SrMgRh [P4/nmm]
functional: ML-r²SCAN
reflectance at a wavelength of 650 nm: 57.3 %

Hf<sub>3</sub>TiRh<sub>4</sub> [P4/mmm, No. 123]
functional: ML-r²SCAN
reflectance at a wavelength of 650 nm: 50.7 %

HfZr<sub>2</sub>NiIr<sub>2</sub>Ga<sub>3</sub> [Amm2, No. 38]
functional: ML-r²SCAN
reflectance at a wavelength of 650 nm: 53.7 %

Co<sub>3</sub>Ni<sub>3</sub>Ge<sub>4</sub>B<sub>3</sub>Mo<sub>3</sub> [Ima2, No. 46]
functional: ML-r²SCAN
reflectance at a wavelength of 650 nm: 54.0 %

Sr<sub>2</sub>Pd<sub>5</sub>Sn<sub>5</sub> [Pmmm, No. 47]
functional: ML-r²SCAN
reflectance at a wavelength of 650 nm: 57.1 %

Nb<sub>3</sub>Fe<sub>3</sub>Au<sub>2</sub> [Pmmm, No. 47]
functional: ML-r²SCAN
reflectance at a wavelength of 650 nm: 58.8 %

LaScAs<sub>2</sub> [P4/mmm, No. 123]
functional: ML-r²SCAN
reflectance at a wavelength of 650 nm: 38.5 %

Ba<sub>3</sub>Ir<sub>2</sub>Sb<sub>4</sub> [C2/m, No. 12]
functional: ML-r²SCAN
reflectance at a wavelength of 650 nm: 44.4 %

Ba5PdAg2 [Pbam]
functional: ML-r²SCAN
reflectance at a wavelength of 650 nm: 57.7 %

Os<sub>5</sub>Ru<sub>4</sub>Ir [P4/mmm, No. 123]
functional: ML-r²SCAN
reflectance at a wavelength of 650 nm: 68.1 %

ScTaGe [P4/nmm, No. 129]
functional: ML-r²SCAN
reflectance at a wavelength of 650 nm: 50.5 %

SrAu<sub>2</sub>GaSb [C2/c, No. 15]
functional: ML-r²SCAN
reflectance at a wavelength of 650 nm: 55.6 %

La8Zn4In9Ir4Rh6 [C2/m]
functional: ML-r²SCAN
reflectance at a wavelength of 650 nm: 53.4 %

TiNb<sub>3</sub>Ni<sub>12</sub>B<sub>8</sub> [Cm, No. 8]
functional: ML-r²SCAN
reflectance at a wavelength of 650 nm: 55.7 %

Ge<sub>4</sub>NiRh [P3, No. 143]
functional: ML-r²SCAN
reflectance at a wavelength of 650 nm: 59.4 %

La<sub>2</sub>Cu<sub>3</sub>PtAl<sub>2</sub> [P3m1, No. 156]
functional: ML-r²SCAN
reflectance at a wavelength of 650 nm: 57.0 %

CaNiGaSi<sub>2</sub> [I-4m2, No. 119]
functional: ML-r²SCAN
reflectance at a wavelength of 650 nm: 46.6 %

Mg<sub>8</sub>Zn<sub>2</sub>In [Immm, No. 71]
functional: ML-r²SCAN
reflectance at a wavelength of 650 nm: 80.4 %

Y<sub>3</sub>RhSn<sub>5</sub> [P-62m, No. 189]
functional: ML-r²SCAN
reflectance at a wavelength of 650 nm: 54.4 %

Pd<sub>5</sub>Bi<sub>2</sub>Se<sub>2</sub> [C2/m, No. 12]
functional: ML-r²SCAN
reflectance at a wavelength of 650 nm: 57.6 %

ZrMoP [P-62m, No. 189]
functional: ML-r²SCAN
reflectance at a wavelength of 650 nm: 53.4 %

MgNi<sub>2</sub>RhSi [P4/mmm, No. 123]
functional: ML-r²SCAN
reflectance at a wavelength of 650 nm: 59.1 %

Sr<sub>2</sub>AgAl<sub>4</sub>Mg<sub>3</sub> [P-4m2, No. 115]
functional: ML-r²SCAN
reflectance at a wavelength of 650 nm: 56.1 %

Au<sub>5</sub>Sn<sub>4</sub> [P6<sub>3</sub>/mcm, No. 193]
functional: ML-r²SCAN
reflectance at a wavelength of 650 nm: 76.7 %